Machine-learning estimates, not calculations

crystal	method	work of separation [J m-2]
GdGaO₃ (100) (Pnma) on a La₂Hf₂O₇ (110) (Fd-3m) substrate	ML-estimated r2SCAN+rVV10	1.29
NbN (10-10) (P-6m2) on a TaNi₂ (001) (I4/mmm) substrate	ML-estimated r2SCAN+rVV10	3.15